formula, method, remark, Young's modulus [GPa]
melt-quenched amorphous Ge56Se44 (at.%), ML-r²SCAN+rVV10, a learned potential made the glass, 37.0